Surrogate-model predictions

Ti6O(10-10) on a rhombohedral Al2O3(01-12) substrate | estimated r2SCAN+rVV10 (remark: this method failed a lab check: work of separation) | work of separation: 3.1 J/m2
Pt3Ge2(101) on a WC(10-11) substrate | estimated r2SCAN+rVV10 | work of separation: 3.2 J/m2
CoSi(110) on a Rh(110) substrate | estimated r2SCAN+rVV10 | work of separation: 4.7 J/m2
Pm-3n Nb3Au(111) on P63/mmc Er(0001) | estimated r2SCAN+rVV10 | work of separation: 3.4 J/m2